Surrogate-model predictions

At the ML-r2SCAN+rVV10 level, Cu15Si4(100) on a NbTe4(100) substrate shows a work of separation of 1.21 J/m².

At the ML-r2SCAN+rVV10 level, Ag(111)/Al-terminated AlB2(0001) (aluminium diboride type) (remark: this method has passed no lab check, and failed one on pairs that react) shows a work of separation of 2.17 J/m².

According to ML-r2SCAN+rVV10, I41md NbP(103) on R-3m BaNiF6(10-10) (remark: this method failed a lab check: work of separation) has a work of separation of 1.51 J/m².

At the ML-r2SCAN+rVV10 level, Hf(10-11) on a hexagonal GaN(0001)B substrate (remark: this method failed a lab check: work of separation) shows a work of separation of 4.25 J/m².

According to ML-r2SCAN+rVV10, P21/c Ag2SiS3(001) on P4/nmm BaHBr(001) has a work of separation of 0.46 J/m².

At the ML-r2SCAN+rVV10 level, Ac2O3(01-11) on a RbNdO2(0001) substrate shows a work of separation of 0.17 J/m².

According to ML-r2SCAN+rVV10, WSi2(001) on a Ge(110) substrate (remark: this method failed a lab check: work of separation) has a work of separation of 2.15 J/m².

According to ML-r2SCAN+rVV10, ZrTe3(10-1) on a Zr5Al3C(10-10) substrate has a work of separation of 1.79 J/m².

At the ML-r2SCAN+rVV10 level, Fm-3m Al(111) on R-3c RhF3(0001) (remark: this method failed a lab check: work of separation) shows a work of separation of 4.69 J/m².

According to ML-r2SCAN+rVV10, Cu3Au(111)/ZrC(001) (rock salt type) (remark: this method has passed no lab check, and failed one on pairs that react) has a work of separation of 2.18 J/m².

At the ML-r2SCAN+rVV10 level, Ti2GaC(0001) on a Si(100) substrate (remark: this method failed a lab check: work of separation) shows a work of separation of 3.87 J/m².

According to ML-r2SCAN+rVV10, TiGa3(112) on a TbAs(100) substrate has a work of separation of 1.44 J/m².

At the ML-r2SCAN+rVV10 level, P-6m2 LiPd(0001) on F-43m ScNiBi(110) (remark: this method failed a lab check: work of separation) shows a work of separation of 2.32 J/m².

At the ML-r2SCAN+rVV10 level, ThNi2(0001) on a t-ZrO2(100) substrate (remark: this method failed a lab check: work of separation) shows a work of separation of 1.72 J/m².

According to ML-r2SCAN+rVV10, Ta(111) on a RbTbS2(10-14) substrate (remark: this method failed a lab check: work of separation) has a work of separation of 1.77 J/m².

According to ML-r2SCAN+rVV10, Fdd2 Y3Ge5(010) on I4/mcm W2B(101) has a work of separation of 3.22 J/m².

According to ML-r2SCAN+rVV10, TaS2(0001) on a Mg4Nb2O9(0001) substrate (remark: this method failed a lab check: work of separation) has a work of separation of 0.64 J/m².

At the ML-r2SCAN+rVV10 level, body-centered cubic W(100) on a TaP(001) substrate shows a work of separation of 5.01 J/m².

At the ML-r2SCAN+rVV10 level, RhSi(111) on a Cu2SnTe3(101) substrate shows a work of separation of 1.91 J/m².

According to ML-r2SCAN+rVV10, Mg2SiO4(010) on a SrCaSn(100) substrate has a work of separation of 1.56 J/m².

At the ML-r2SCAN+rVV10 level, Ca(111) on N-ended TaN(0001) (tungsten carbide structure) (remark: this method has passed no lab check, and failed one on pairs that react) shows a work of separation of 4.53 J/m².

At the ML-r2SCAN+rVV10 level, Na(111) on a V2AlC(0001) substrate shows a work of separation of 1.48 J/m².

According to ML-r2SCAN+rVV10, Pm-3n V3Sn(100) on R-3m MgCN2(01-12) (remark: this method failed a lab check: work of separation) has a work of separation of 1.21 J/m².

At the ML-r2SCAN+rVV10 level, YSi(001) on an YbSi2(10-11) substrate shows a work of separation of 1.58 J/m².